compound; space group; method; high-frequency edge of the phonon DOS [cm^-1]
orthorhombic Sm3TaO7 (samarium tantalum oxide); C2221; ML-r2SCAN; 865